Estimated by a model fitted to DFT

formula & case & theory & result \\
\hline
monoclinic HfO2 & P in place of one O atom beside an In_Hf substitution & ML-HSE06 & binding energy for all-neutral constituents 2.77 eV \\
3C-SiC & B on Si's site next to Sr on C's site & surrogate HSE06 & binding energy (positive if they attract) (between neutral defects) 3.37 eV \\